Surrogate-model predictions

According to estimated HSE06, Zr on B's site next to interstitial Ni in cubic BN has a complex binding energy, Zr_B(+1) + Ni_i(0) → Zr_B–Ni_i(+1) of 0.95 eV. At the ML-estimated HSE06 level, the As_Si-C_N complex in β-Si3N4 (space group P63/m) shows an association energy for As_Si(+1) + C_N(0) → As_Si–C_N(+1) of 0.54 eV. At the estimated HSE06 level, substitutional C on the Ga site paired with the Co_i defect at nearest-neighbour distance in wurtzite GaN shows a fixed-charge binding energy for C_Ga(+1) + Co_i(+2) → C_Ga–Co_i(+3) of 0.39 eV. According to ML-HSE06, Ti on the Zn sublattice paired with a vacancy on the O sublattice at nearest-neighbour distance in InGaZnO4 (space group P2/m) (an ordered alloy) has a complex binding energy with E_F at mid-gap of -1.21 eV.